Estimated by a model fitted to DFT

Formula; Method; Remark; Ideal work of separation [J m⁻²]
cubic MgPd(110) deposited on tetragonal GeO₂(101); surrogate r2SCAN+rVV10; this method failed a lab check: work of separation; 2.21
I4/mcm Fe2B(001) on Fm-3m NdN(100); surrogate r2SCAN+rVV10; this method failed a lab check: work of separation; 3.41
cubic CoSi₂(110) deposited on antifluorite K₂S(111); surrogate r2SCAN+rVV10; this method failed a lab check: work of separation; 0.44
cubic MgAg(110) deposited on cubic Nb₃Sn(110); surrogate r2SCAN+rVV10; -; 2.75
A-type Nd₂O₃(0001) deposited on orthorhombic RuSb₂(010); surrogate r2SCAN+rVV10; -; 0.68
rhombohedral Ba₂NF(0001) deposited on SnSe(100) [Pnma]; surrogate r2SCAN+rVV10; -; 0.45
cubic NiAl(111) deposited on tetragonal CuGaS₂(110); surrogate r2SCAN+rVV10; this method failed a lab check: work of separation; 1.73
cubic ScAl₃(110) deposited on cubic MgPd(100); surrogate r2SCAN+rVV10; -; 3.55
orthorhombic TiSi(001) deposited on rhombohedral Bi₂Se₃(0001); surrogate r2SCAN+rVV10; this method failed a lab check: work of separation; 0.85
rock-salt PaN(100) deposited on monoclinic NbSe₃(001); surrogate r2SCAN+rVV10; -; 2.27
C15 ScNi₂(111) deposited on monoclinic TiO(001); surrogate r2SCAN+rVV10; -; 2.86
R-3m As(0001) on P63/mmc Ru(10-10); surrogate r2SCAN+rVV10; -; 2.65